# A fitted model's guesses for possibly hypothetical materials

Hf3Mg2Ge3Sb2Pd4Ru3 (R3m, #160), at a temperature of 300 K by ML-r2SCAN -> κ_lat without phonon-isotope scattering 4.0 W m-1 K-1
GaSi3Sn3BP10 (P21, #4) by ML-r2SCAN+rVV10 -> average lattice thermal conductivity κ_L at 300 K without isotope scattering (Boltzmann transport equation, r2SCAN) 16.3 W m-1 K-1
Zn3Y(BO3)3 (R-3), temperature: 300 by ML-r2SCAN -> average lattice thermal conductivity κ_L at 300 K without isotope scattering (Boltzmann transport equation, r2SCAN) 2.92 W m-1 K-1
MgInO(BO3) (Pnma), at 300 K by ML-r2SCAN -> κ_lat without phonon-isotope scattering 6.8 W m-1 K-1